Approximate values: calculated results with some random noise added.

For the barrier height for holes going from the first layer to the second layer for the Al0.9375Ga0.0625As–In0.5Al0.4375Ga0.0625P heterointerface on a (110) GaAs substrate, the approximate HSE06 + spin-orbit coupling value is about 0.20 eV.
Note on the In0.25Ga0.75As0.25P0.75–GaAs heterointerface on a (001) GaAs substrate: barrier height for holes going from the first layer to the second layer with approximate HSE06 + spin-orbit coupling is about -0.2 eV.
In approximate HSE06 + spin-orbit coupling, the barrier height for holes going from the first layer to the second layer associated with the AlSb–Al0.5625Ga0.4375As0.0625Sb0.9375 heterointerface on a (001) InAs substrate is -0.2 eV.
Result for the β-Ga2O3–β-AlGaO3 heterointerface on a (−201) β-AlIn0.25Ga0.75O3 substrate (remark: this method failed a lab check: barrier for holes), approximate dielectric-dependent hybrid + spin-orbit coupling level, barrier height for holes going from the first layer to the second layer: about 0.43 eV.
In the case of the Ge–GaAs0.875Sb0.125 heterointerface on a (110) Ge substrate, the barrier height for holes going from the first layer to the second layer from approximate HSE06 + spin-orbit coupling is about 0.18 eV.
In the approximate HSE06 + spin-orbit coupling description of the In0.3125Ga0.6875As0.5625Sb0.4375–Al0.9375Ga0.0625Sb heterointerface on a (110) Al0.9375Ga0.0625Sb substrate (remark: a layer has next to no gap), the barrier height for holes going from the first layer to the second layer is 0.2 eV.
The approximate HSE06 + spin-orbit coupling value of the barrier height for holes going from the first layer to the second layer for the In0.5625Ga0.4375As0.5625P0.4375–In0.6875Ga0.3125As0.8125P0.1875 heterointerface on a (001) InP substrate is 0.00 eV.
Checked the approximate dielectric-dependent hybrid + spin-orbit coupling barrier height for holes going from the first layer to the second layer for the KNbO3–Sr0.5Pb0.5TiO3 heterointerface on a (001) KTaO3 substrate and got -0.9 eV.
In the case of the In0.5Al0.5As–GaAs0.625Sb0.375 heterointerface on a (110) GaP0.4375Sb0.5625 substrate, the barrier height for holes going from the first layer to the second layer from approximate HSE06 + spin-orbit coupling is about -0.5 eV.
What does approximate HSE06 + spin-orbit coupling give for the barrier height for holes going from the first layer to the second layer of the Si0.1875Ge0.8125–Si0.03125Ge0.96875 heterointerface on a (001) Ge substrate? about -0.1 eV.
[approximate HSE06 + spin-orbit coupling] The barrier height for holes going from the first layer to the second layer for the Al0.125Ga0.875N–Al0.5625Ga0.4375N heterointerface on a (0001) Al0.125Ga0.875N substrate (remark: this method failed a lab check: barrier for holes) is 0.5 eV.
For reference, the approximate HSE06 + spin-orbit coupling barrier height for holes going from the first layer to the second layer for the AlAs–AlP heterointerface on a (001) In0.1875Al0.8125P substrate is about 0.7 eV.
Entry for InAs0.625P0.375/CdS0.6875Se0.3125 on CdS0.6875Se0.3125(110): approximate HSE06 + spin-orbit coupling barrier height for holes going from the first layer to the second layer = 1.1 eV.
The table lists the approximate HSE06 + spin-orbit coupling barrier height for holes going from the first layer to the second layer for the Si0.09375Ge0.90625–Si0.625Ge0.375 heterointerface on a (001) Si0.09375Ge0.90625 substrate as 0.10 eV.
The approximate HSE06 + spin-orbit coupling functional places the barrier height for holes going from the first layer to the second layer for the Al0.6875Ga0.3125As0.75P0.25–In0.1875Ga0.8125As0.6875P0.3125 heterointerface on a (001) GaAs substrate at -0.39 eV.
In this work, the barrier height for holes going from the first layer to the second layer for the InAs0.625Sb0.375–In0.625Al0.375As0.3125Sb0.6875 heterointerface on a (001) GaSb substrate (remark: a layer has next to no gap) at the approximate HSE06 + spin-orbit coupling level is -0.04 eV.
For reference, the approximate HSE06 + spin-orbit coupling barrier height for holes going from the first layer to the second layer for the Si0.5Ge0.5–Si0.25Ge0.75 heterointerface on a (001) Si0.25Ge0.75 substrate is 0.0 eV.
At the approximate HSE06 + spin-orbit coupling level, the barrier height for holes going from the first layer to the second layer for the Ge–Al0.75Ga0.25As heterointerface on a (110) Ge substrate is 1.2 eV.
